These calculated values have been blurred a little, so none is exact.

With approximate HSE06, the E_bind (neutral pair from neutral constituents, isolated defects minus complex) for a pair made of a cadmium-on-gallium substitution and a cadmium-on-gallium substitution in GaN is -0.15 eV.
Approximate HSE06 puts the E_bind (neutral pair from neutral constituents, isolated defects minus complex) for Ga on In's site next to Sn on In's site in bixbyite In2O3 (Ia-3) at about -0.27 eV.
For reference, the approximate HSE06 E_bind (neutral pair from neutral constituents, isolated defects minus complex) for a pair made of a zinc-on-gallium substitution and an indium vacancy in CuAu-I ordered GaInAs2 (modeled as an ordered alloy) (remark: Zn_Ga–v_In(0) can rearrange into a lower defect; the host may rearrange around Zn_Ga–v_In(0); v_In can rearrange into a lower defect) is about 1.4 eV.
For Mg on Al's site next to Si on Al's site in theta-Al2O3 (C2/m), we find the approximate HSE06 E_bind (neutral pair from neutral constituents, isolated defects minus complex) to be about 6.45 eV.
We report the approximate HSE06 E_bind (neutral pair from neutral constituents, isolated defects minus complex) for a pair made of a silicon-on-gallium substitution and a zirconium-on-gallium substitution in beta-Ga2O3 as about 0.31 eV.
With approximate HSE06, the E_bind (neutral pair from neutral constituents, isolated defects minus complex) for a pair made of a carbon-on-gallium substitution and an interstitial hydrogen atom in GaN is about 4.04 eV.
For a pair made of a nitrogen-on-oxygen substitution and a strontium-on-hafnium substitution in monoclinic HfO2 (remark: N_O–Sr_Hf(0) has rearranged away from the named sites; the host may rearrange around N_O–Sr_Hf(0); the host may rearrange around Sr_Hf(0)), approximate HSE06 gives the E_bind (neutral pair from neutral constituents, isolated defects minus complex) as about 3.04 eV.
Based on approximate HSE06, the E_bind (neutral pair from neutral constituents, isolated defects minus complex) for a pair made of an arsenic-on-silicon substitution and a gallium-on-silicon substitution in 4H-SiC (#186) is estimated at about 3.13 eV.
Evaluating the E_bind (neutral pair from neutral constituents, isolated defects minus complex) for C on O's site next to N on O's site in HfO2 (Pca21) with approximate HSE06 gives 3.2 eV.
Estimated E_bind (neutral pair from neutral constituents, isolated defects minus complex) for Ti on Hf's site next to a vacancy of Hf in HfSiO4 (I41/amd) (approximate HSE06): 0.61 eV.
The E_bind (neutral pair from neutral constituents, isolated defects minus complex) obtained with approximate HSE06 for a pair made of a gallium-on-aluminum substitution and a zinc-on-aluminum substitution in AlN is 0.41 eV.
The entry for a carbon–silicon divacancy in 3C-SiC (#216) (remark: v_Si can rearrange into a lower defect) records the approximate HSE06 E_bind (neutral pair from neutral constituents, isolated defects minus complex) as 4.2 eV.
Method: approximate HSE06; property: E_bind (neutral pair from neutral constituents, isolated defects minus complex); structure: a pair made of a hafnium-on-silicon substitution and a hafnium-on-silicon substitution in beta-Si3N4; value: about 0.06 eV.
